Machine-learning estimates, not calculations

alpha-Al2O3, F on O's site next to interstitial C
functional: ML-estimated HSE06
remark: shallow levels aren't counted
(0/-1) level measured from the valence band maximum: 4.84 eV

Si (Fd-3m), vanadium migration by the interstitial mechanism, diamond-cubic, charge +3
functional: ML-predicted r2SCAN meta-GGA
migration barrier: 1.33 eV

4H-SiC, F on C's site next to O on C's site
functional: ML-estimated HSE06
binding energy (positive if they attract) (F_C(+1) + O_C(+2) → F_C–O_C(+3)): -0.1 eV

monoclinic ZrO2, Sc_Zr-W_Zr pair
functional: ML-estimated HSE06
binding energy evaluated at mid-gap: 0.55 eV